Estimates for ideal, clean interfaces

ML-estimated r2SCAN+rVV10 gives magnesium (0001)/Ta-terminated ditantalum nitride (10−11) (remark: this method has passed no lab check, and failed one on pairs that react) a work of separation W_sep of 2.84 J/m^2.